Output of a DFT surrogate for possibly hypothetical materials (not first-principles results):

formula & symmetry & method & in-plane (ab) hole effective mass [m₀] \\
\hline
GeCaCl4 & I41/amd, tetragonal & ML-r2SCAN+U+rVV10 & 1.69 \\
In3Hf2Ra2K3O12 & R-3m, rhombohedral & ML-DFT-r2SCAN & 1.25 \\
SeS6Cl3 & R-3c, rhombohedral & ML-r2SCAN+rVV10 & 4.6 \\
Rb2InGaO4 & I-4 & ML-DFT-r2SCAN & 4.9 \\
SrPb2B2O6 & P-3, trigonal & ML-r2SCAN+rVV10 & 3.6 \\
ReNCl4 & I4 & ML-r2SCAN+rVV10 & 7.5 \\
CrFeO4 & P3121, trigonal & ML-r2SCAN+U & 9.4 \\
SnLiAc3Se7 & P63, hexagonal & ML-r2SCAN+rVV10 & 1.05 \\
Mo2CeTlO8 & P-3m1, trigonal & ML-r2SCAN+U & 33 \\
AlAsSe4 & P-42c & ML-r2SCAN+rVV10 & 1.29 \\
Co2CdBr6 & P-31m, trigonal & ML-r2SCAN+U & 2.53 \\
KClO3 & R3, rhombohedral & ML-DFT-r2SCAN & 7.1 \\